argyrodite-type Ag₇TaS₆ (No. 7), point defect P_{S}, in the growth that favours it most by ML-r2SCAN with HSE06 band edges (remark: further charges may be stable) → formation energy with Fermi level at valence band top (charge 0) 1.82 eV
Mg₂ZnCdGe₄As₈ (No. 82), point defect Zn_{Mg}, in the growth that favours it most by ML-r2SCAN+rVV10 with HSE06 band edges (remark: further charges may be stable) → formation energy with Fermi level at valence band top (charge 0) -0.01 eV
Al₄SiO₈ (No. 12), point defect Oᵢ, in the growth that favours it most by ML-r2SCAN with HSE06 band edges (remark: further charges may be stable) → formation energy with Fermi level at valence band top (charge 0) 3.53 eV
RbNa₂ScO₃ (No. 49), point defect Naᵢ, in the growth that favours it most by ML-r2SCAN with HSE06 band edges (remark: further charges may be stable) → formation energy with Fermi level at valence band top (charge 0) 2.65 eV
GeIrSe (No. 4), point defect Br_{Se}, in the growth that favours it most by ML-r2SCAN with HSE06 band edges (remark: further charges may be stable) → formation energy with Fermi level at valence band top (charge 0) 1.60 eV
ZnRh₂O₄ (zinc rhodium oxide) (No. 227), point defect Eu_{Zn}, in the growth that favours it most by ML-r2SCAN with HSE06 band edges (remark: further charges may be stable) → formation energy with Fermi level at valence band top (charge 0) 1.80 eV
MgTiIrGa (F-43m), Si on Ga's site, in the growth that favours it most by ML-r2SCAN with HSE06 band edges (remark: further charges may be stable) → formation energy with Fermi level at valence band top (charge 0) 1.73 eV
P₂TeS₆ (No. 146), point defect O_{S}, in the growth that favours it most by ML-r2SCAN+rVV10 with HSE06 band edges (remark: further charges may be stable) → formation energy with Fermi level at valence band top (charge 0) 0.43 eV
ScSb3Se6 (R-3m), Sc on Sb's site, in the growth that favours it most by ML-r2SCAN+rVV10 with HSE06 band edges (remark: further charges may be stable) → formation energy with Fermi level at valence band top (charge 0) 0.16 eV
Ba₃Y₂O₆ (No. 139), point defect Zn_{Y}, in the growth that favours it most by ML-r2SCAN with HSE06 band edges (remark: further charges may be stable) → formation energy with Fermi level at valence band top (charge 0) 1.19 eV
Si₃PS₄ (No. 121), point defect C_{P}, in the growth that favours it most by ML-r2SCAN with HSE06 band edges (remark: further charges may be stable) → formation energy with Fermi level at valence band top (charge 0) 1.94 eV
Sb2S3 (C2/m), Se on S's site, in the growth that favours it most by ML-r2SCAN+rVV10 with HSE06 band edges (remark: further charges may be stable) → formation energy with Fermi level at valence band top (charge 0) 0.04 eV